These notes report only estimates from a machine-learned model of what the named methods would give, not calculations or measurements. Some random noise has been added.

For gallium at the silicon position adjacent to oxygen at the carbon position ($\mathrm{Ga_{Si}}$–$\mathrm{O_{C}}$) in 4H-SiC, estimated HSE06 gives the complex binding energy (positive = bound) for neutral pair from neutral constituents as 3.5 eV.
For the Li-vacancy pair (Li<sub>i</sub>–Va<sub>O</sub>) in monoclinic HfO<sub>2</sub> (#14), the binding energy of the complex for neutral pair from neutral constituents (> 0 is attractive) expected from estimated HSE06 is 1.1 eV.
Our estimated r2SCAN estimate of the bulk-to-interface segregation energy for one Zn atom in place of a host Ge atom where Hf<sub>2</sub>Si meets Ge (100) (remark: an idealized interface) is -1.68 eV.
The segregation energy (dopant energy at the best interface site minus that inside the semiconductor) that estimated r2SCAN assigns to the Se_Si substitutional defect at the SiGe (100) face beneath a layer of Sr<sub>5</sub>Ge<sub>3</sub> (remark: an idealized interface) is -1.0 eV.
The interfacial work of separation (both surfaces relaxed, impurity retained by the one that binds it more strongly) for the Ag (111)/Ti-terminated 211 MAX-structured Ti<sub>2</sub>SC (0001) boundary decorated with N impurities at 1.5e15 cm⁻² (remark: this method has passed no lab check, and failed one on pairs that react), according to estimated r²SCAN+rVV10, is 0.73 J m⁻².
The estimated HSE06 functional places the binding energy for neutral pair from neutral constituents (positive = bound) for Bi on Ge's site next to interstitial Ru in zinc-blende SiGe (F-43m, an ordered alloy) at 0.1 eV.
The estimated r²SCAN+rVV10 data give the relaxed film-substrate work of separation for the interface between Mo (110) and berlinite-structured AlPO<sub>4</sub> (10-12) containing 6.7 C atoms per square nanometre (remark: this method failed a lab check: a work of adhesion's change between two substrates) as about 0.7 J m⁻².
For the bulk-to-interface segregation energy for Ga on a host lattice site at the junction of YNi and Ge (110) (remark: an idealized interface), the estimated r2SCAN value is -0.3 eV.
For the H interstitial in the interfacial region of MoAl<sub>5</sub> (relaxed from COD 1522874)/Si (111) (remark: an idealized interface), the estimated r2SCAN segregation energy (best interface site versus semiconductor bulk, negative values favour pile-up) is -1.0 eV.
In the case of a defect pair of a Sr-for-Ti substitution and a vacant O site in rutile TiO2 (P42/mnm), the E_bind (isolated defects minus complex) for neutral pair from neutral constituents from estimated HSE06 is 5.2 eV.
The estimated HSE06 value of the pair binding energy for neutral defects (energy released on pairing) for a Be_Ge-Bi_Ge pair in diamond-cubic Ge (Fd-3m, #227) is 1.5 eV.
Question: For Te at a site normally held by Si at the buried interface of YGe-covered Si (111) (remark: an idealized interface), what is the segregation energy (best interface site versus semiconductor bulk, negative values favour pile-up) in estimated r2SCAN? Answer: -1.5 eV.
With exchange and correlation described by estimated HSE06, the binding energy E_b for neutral pair from neutral constituents (isolated defects minus complex) for interstitial Al paired with interstitial Zn in h-BN (P6_3/mmc, hexagonal) is 3.3 eV.
Our estimated HSE06 estimate of the vacancy-dopant cluster binding energy (amount by which the neutral cluster lies below all its isolated neutral parts) for the vacancy-centred Te3PV cluster in Ge is 8.41 eV.
When interstitial Au next to interstitial Li in tetragonal SrTiO3 (I4/mcm) is treated with estimated HSE06, the pair binding energy (positive = bound) for neutral pair from neutral constituents is 1.9 eV.
Note on Co-terminated FeSi-structured CoSi (111) coated with Mo (110), with C at 7.0 atoms per nm² at the boundary (remark: this method has passed no lab check, and failed one on pairs that react): relaxed interfacial work of separation with estimated r²SCAN+rVV10 is about 3.4 J m⁻².
The binding energy (positive = bound) for neutral pair from neutral constituents obtained with estimated HSE06 for a pair made of a chromium dopant on a germanium site and a silver interstitial defect in zinc-blende Si₀.₅Ge₀.₅ (an ordered alloy) is 2.60 eV.
Estimated r2SCAN puts the relaxed separation work (lower of the values for leaving the impurity on the film or on the substrate) for Ag (111)/Mo-terminated CuAl2-structured Mo<sub>2</sub>B (001) with 9.8e14 atoms/cm² of N between film and substrate (remark: not checked against measurements) at about 1.0 J m⁻².
